This document contains no calculations or measurements, only machine-learned estimates of what each named method would give. Some random noise has been added.

Evaluating the segregation energy per atom (most stable interface position minus a position inside the semiconductor) for an interface between TiB2 and Si(111) containing an extra Ni atom between lattice sites (remark: an idealized interface) with ML-predicted r2SCAN gives about -2.05 eV.
ML-predicted r2SCAN+rVV10 puts the interfacial work of separation (both surfaces relaxed, impurity retained by the one that binds it more strongly) for an overlayer of TiN(001) on pseudobrookite-type Ta3N5(110) with an amount of O equivalent to 1/4 ML at the buried interface (remark: this method failed its lab check) at about 1.50 J/m2.
What does ML-predicted r2SCAN give for the interfacial segregation energy of the Hf_i defect placed at the Bi-on-Si(001) interface (remark: an idealized interface)? about -0.7 eV.
Property: best-site segregation energy (interface minus semiconductor interior); system: TiSb on Si(001) with the Bi-on-Si substitution at the interface (remark: an idealized interface); ML-predicted r2SCAN value: -1.2 eV.
We consider rutile-type IrO2(110) covered first with B at a coverage of 0.85 ML and then with Cu3Au(111) (remark: this method has passed no lab check, and failed one on pairs that react), for which the ML-predicted r2SCAN+rVV10 work of adhesion (energy per area to part the interface into relaxed surfaces, leaving the impurity where the energy is lower) is 1.85 J/m².
[ML-predicted HSE06] The neutral complex binding energy for a pair of adjacent defects in silicon comprising a single Li atom replacing Si and an extra Na atom between lattice sites is about 1.8 eV.
In ML-predicted HSE06, the pair stabilization energy (energy saved by combining two neutral defects into a neutral complex) associated with the Pt interstitial next to an interstitial Pd atom in Ge (Fd-3m) is 1.2 eV.
The relaxed separation energy per unit area for the Pt3Sn(111)/S-ended Ti2SC(0001) (211 MAX structure) junction incorporating a sheet density of 1.3e15 B atoms per cm² (remark: this method has passed no lab check, and failed one on pairs that react), according to ML-predicted r2SCAN+rVV10, is 1.83 J/m².
